Task: estimate the ML-HSE06 result for rhombohedral RaAl2O(BO3)2 (space group R32).
Answer: estimated bandgap energy 6.2 eV

Task: estimate the ML-r2SCAN result for Hf3Ti3Fe2O8 (space group Cmmm).
Answer: formation energy from the elements -2.7 eV/atom

Task: estimate the ML-HSE06+SOC result for InGaAs (In fraction 0.3125)/InAlP (In fraction 0.75) grown on GaAs(001) (remark: this method failed a lab check).
Answer: VBM of In0.3125Ga0.6875As relative to In0.75Al0.25P 0.6 eV

Task: estimate the ML-r2SCAN result for crystalline MoTiN2 on amorphous SiO2 (remark: a learned potential made the glass).
Answer: rigid work of separation 0.8 J m-2

Task: estimate the ML-r2SCAN+rVV10 result for a neutral sulfur-site vacancy (V_S) in monoclinic NaAgSnS3 (space group Cc) (S-rich).
Answer: defect formation enthalpy ΔHf 1.2 eV

Task: estimate the ML-r2SCAN+rVV10 with HSE06 band edges result for single-layer phosphorene on a Rh(110) electrode (remark: this method failed a lab check).
Answer: φBn 0.6 eV

Q: What does ML-r2SCAN give for Zn4HfN4 (space group P1)?
A: The valence-band hole effective mass is 1.5 m_e.

Task: estimate the ML-r2SCAN result for Ni2PdPt3 (space group P4/mmm).
Answer: estimated bandgap energy 0.0 eV

Task: estimate the ML-r2SCAN result for a (1 0 0)-oriented tetragonal CaSb2Te4 surface (space group I-42d).
Answer: VBM depth below vacuum 5.0 eV

Q: What does ML-r2SCAN+U give for rhombohedral K2ScPt6I18 (space group R-3) (at 300 K)?
A: The monoisotopic lattice thermal conductivity is 0.31 W/(m K).

Task: estimate the ML-r2SCAN with HSE06 band edges result for the O-terminated diamond(110)–SrSi interface (remark: this method failed a lab check).
Answer: φBn 2.0 eV

Task: estimate the ML-r2SCAN+rVV10 result for a-Zr0.67Si0.23Y0.1Ox (remark: a learned potential made the glass).
Answer: Young's modulus (Y) 119 GPa

Task: estimate the ML-r2SCAN+rVV10 result for Co2B(110) deposited on MgCl2(0001) (remark: this method failed a lab check).
Answer: work of separation 0.4 J m-2

Task: estimate the ML model of the study of a defect (r2SCAN+rVV10, against HSE06's band edges) result for a phosphorus substitutional on sulfur (P_S) in monoclinic Cd5Al4S11 (space group C2) (remark: further charges may be stable).
Answer: defect formation energy (DFE) with EF at the center of the band gap, under defect-favoring growth conditions 1.3 eV

Q: What does ML-HSE06 give for a nitrogen substitutional on sulfur (N_S) in orthorhombic BaTeS3 (space group Pnma) (remark: further charges may be stable)?
A: The E(0/−1) - E_VBM is 1.1 eV.

Q: What does ML-RPBE give for the (001) surface of Sc5O5Ni3 (space group P21)?
A: The ΔE_C (RPBE) is 3.1 eV.

Task: estimate the ML model of a dielectric-dependent hybrid+SOC result for SrSnO3/K0.5Na0.5NbO3 grown on AgNbO3(001) (remark: this method failed a lab check).
Answer: VBM of SrSnO3 relative to K0.5Na0.5NbO3 -0.7 eV

Q: What does ML-r2SCAN give for titanium in tantalum at 500 K?
A: The ΔG_seg (bulk → GB) is -0.4 eV.

Q: What does ML-HSE06+SOC give for AlP0.375Sb0.625/In0.25Al0.75As0.25Sb0.75 on GaAs(110) (remark: this method failed a lab check)?
A: The VBM of AlP0.375Sb0.625 relative to In0.25Al0.75As0.25Sb0.75 is -0.5 eV.

Task: estimate the ML-r2SCAN+rVV10 result for two-layer FeCl2 (remark: this method failed a lab check).
Answer: work of separation 0.21 J m-2

Q: What does ML-r2SCAN give for the (211) surface of Li7AgMg48Sc8O64 (space group I4/mmm)?
A: The surface energy γ is 1.7 J m-2.

Q: What does ML-r2SCAN give for orthorhombic Ca7Al3 (space group Immm)?
A: The formation energy from the elements is -0.1 eV/atom.

Task: estimate the ML-r2SCAN result for Be3Nb2O8 (space group C2).
Answer: estimated bandgap energy 3.6 eV

Q: What does ML-HSE06 give for a potassium substitutional on barium (K_Ba) in hexagonal Ba3(BO3)P (space group P6_3/mmc) (remark: further charges may be stable)?
A: The E(0/−1) - E_VBM is 0.1 eV.

Q: What does ML-r2SCAN give for orthorhombic TiV2C2 (space group Fddd) (remark: without LO-TO splitting)?
A: The highest-frequency Γ mode without LO–TO splitting is 760 cm⁻¹.

Q: What does ML-HSE06 give for a-Y0.36Ti0.27Si0.22La0.15Ox (remark: a learned potential made the glass)?
A: The estimated gap with tail states is 4.7 eV.

Task: estimate the ML-r2SCAN+U result for monoclinic FePO4·H2O (space group C2/c) (at 300 K).
Answer: monoisotopic lattice thermal conductivity 5 W/(m K)

Task: estimate the ML-r2SCAN result for a neutral Pt vacancy in Pt2HfAl (space group Fm-3m) (Pt-rich).
Answer: defect formation enthalpy ΔHf 1.0 eV

Q: What does ML-r2SCAN with HSE06 band edges give for an oxygen substitutional on arsenic (O_As) in icosahedral boron arsenide (B6As) (remark: further charges may be stable)?
A: The E(0/−1) - E_VBM is 2.4 eV.

Q: What does ML-r2SCAN+rVV10 give for a-Al0.52Si0.31P0.17Ox (remark: a learned potential made the glass)?
A: The density is 2.6 g cm⁻³.

Task: estimate the ML-r2SCAN+rVV10 result for Fe(100) deposited on MgSe2(100) (remark: this method failed a lab check).
Answer: work of separation 2.2 J m-2

Task: estimate the ML-r2SCAN result for the (101) surface of LaInAl3 (space group Imma).
Answer: E_vac − EF 3.8 eV